{"compound": "1L-PdSe₂ in contact with Hf(101̄0)", "method": "ML-r2SCAN+rVV10", "Wad (unrelaxed) [J/m^2]": 6.21}
{"compound": "1L-Bi₂Se₃ in contact with Ru(112̄0)", "method": "ML-r2SCAN+rVV10", "Wad (unrelaxed) [J/m^2]": 5.01}